Source of all values: a machine-learned model estimating the named method's output, not calculations or measurements. Some random noise has been added.

Applied to a monovacancy with three C substituted in its first shell in germanium after capturing C at an interstitial site, surrogate HSE06 gives the neutral-interstitial binding energy as 4.5 eV.
Within surrogate HSE06, the neutral-interstitial binding energy for the vacancy-centred Se3V cluster in Si (Fd-3m) after capturing interstitial O comes to 1.09 eV.
For the segregation energy (energy change on moving the dopant from inside the semiconductor to its most stable interface site) for a substitutional Te atom placed at the ScNi2Ga-on-Si(110) interface (remark: an idealized interface), the surrogate r2SCAN value is about -2.2 eV.
Next is a cluster of one Be and one As substituted next to a vacancy in germanium, where surrogate HSE06 puts the total binding energy (fully separated minus clustered, neutral charge states throughout) at 1.9 eV.
We report the surrogate r2SCAN energy of segregation (dopant at the optimal interface site minus dopant in the semiconductor) for the Sn_Si substitutional defect sitting between the TaRu (relaxed from COD 1523017) film and the SiGe(001) surface (remark: an idealized interface) as -1.10 eV.
Surrogate HSE06 puts the binding energy (cost of moving the two defects far apart, all species neutral) for Ti substituting for Ga adjacent to one Al atom in place of a host Ga atom in wurtzite GaN at 0.8 eV.
Property: solute segregation energy (energy with the dopant at its preferred interface site less that with it in the semiconductor); system: the Zn_i defect located at the Si(001)/ScB2 boundary (remark: an idealized interface); surrogate r2SCAN value: -1.6 eV.
For the nearest-neighbour configuration of the Sr-on-La substitution and one C atom in an interstitial position in La2O3, the surrogate HSE06 pair stabilization energy (energy saved by combining two neutral defects into a neutral complex) is 1.84 eV.
Note that the surrogate r2SCAN segregation energy for C at a site normally held by Si sitting between the TaAl3 film and the Si(001) surface (remark: an idealized interface) is about -0.3 eV.
The short answer is that the surrogate r2SCAN interface segregation energy for the F_i defect in the interfacial region of ZrB12/Si(110) (remark: an idealized interface) is -1.0 eV.
Within surrogate HSE06, the pair binding strength (energy by which the neutral pair lies below its separate neutral constituents) for a complex of one Sc atom in place of a host Si atom and the Au_Ge substitutional defect at nearest-neighbour separation in SiGe comes to 1.5 eV.
The neutral binding energy (referenced to the two isolated neutral defects, positive if pairing is favoured) obtained with surrogate HSE06 for an extra Sc atom between lattice sites with an extra Mo atom between lattice sites as its nearest neighbour in litharge-type SnO is about 0.7 eV.
